Please note that all values here are machine-learned estimates of the indicated method's results, not actual calculations or measurements. Some random noise has been added.

Within ML-estimated r2SCAN+rVV10, the work of separation (relaxed separated slabs minus the joined interface, per unit area, with the impurity on its preferred side) for C-ended tungsten carbide-type WC(0001) coated with Ru(0001), with 10.3 O atoms per square nanometre at the boundary (remark: this method has passed no lab check, and failed one on pairs that react) comes to about 1.7 J/m².
Note that the ML-estimated r2SCAN segregation energy (energy change on moving the dopant from inside the semiconductor to its most stable interface site) for a single Ni interstitial sitting between the TiPt8 film and the Ge(001) surface (remark: an idealized interface) is -2.2 eV.
System: an interstitial Ni atom immediately neighbouring the Hf_i defect in anatase TiO2 (remark: all defects neutral); functional: ML-estimated HSE06; defect-defect binding energy: -0.35 eV.
If ML-estimated r2SCAN is used for one O atom in an interstitial position located at the Ge(001)/ZrGe boundary (remark: an idealized interface), the resulting segregation energy per dopant atom is -2.3 eV.
The ML-estimated r2SCAN+rVV10 relaxed adhesion energy (work per area to split the interface, minimized over which surface keeps the impurity) for the Tl(0001)-on-antifluorite-type Na2O(111) interface carrying O at an areal density of 3.3 nm^-2 (remark: this method failed a lab check: a work of adhesion's change between two substrates) is 0.5 J/m2.
Evaluating the association energy (energy released on pairing, with all species neutral) for a defect pair in SiGe (F-43m) with Bi at a site normally held by Si next to a single P atom replacing Ge with ML-estimated HSE06 gives 0.3 eV.
